{"formula": "gold containing dissolved tantalum at 750 kelvin", "xc": "ML-r2SCAN", "ΔG_seg at grain boundaries [eV]": -0.15}
{"formula": "copper containing dissolved chromium at 600 kelvin", "xc": "ML-r2SCAN", "ΔG_seg at grain boundaries [eV]": -0.31}